Estimated by a model fitted to DFT

Calculations on cubic LaSb(100) covered by cubic ScNi₂(100) with ML-r2SCAN+rVV10 yield a work of separation of 2.33 J/m².